Estimates, from a fitted model

Columns: ML-estimated band gap [electron-volts]; ML-estimated volume per atom [Å³]; ML-estimated bulk modulus [GPa]; ML-estimated shear modulus [GPa]; ML-estimated Debye temperature θ_D [K]
Cd₃PSe₄I | 2.3 27.6 30.6 13.7 160
Li₇Cr₃FO₁₃ | 2.8 12.30 44.3 21.3 430
Zn₂GeSe₄ | 2.1 23.8 44.7 24.8 250
orthorhombic hafnium lithium selenide HfLi₄Se₄ (Pnma) | 2.8 21.9 29.3 15.3 230
YCu₃O₃ | 2.3 12.85 109 32.2 320
Yb0.95B0.05Se | 1.4 25.2 61 36.9 230
Ag₃Cu₁₀Ge₂P₃Se₁₈ | 1.2 21.5 64 22.1 230
Ge0.9Si0.1C | 2.6 11.98 192 157 740
Cr2Ge3O6 | 1.8 12.59 89 50.0 420
zinc telluride Zn₂Te₃ | 1.3 29.0 35.9 19.3 200
Mg(BiTe2)2 | 0.31 31.8 36.5 19.8 180
Ga₃NaP₂O₁₀ | 5.8 11.71 95 48.0 510
Li₂.₇₅H₀.₂₅N | 2.6 10.08 46.1 35.4 690
In₂Hg₃Tl₄As₈S₂₀ | 2.0 24.7 24.5 13.2 170
NiCaSeO | 1.1 17.22 60 28.0 270
chromium neodymium bismuth oxide Cr₂NdBiO₉ | 2.1 14.43 75 29.4 310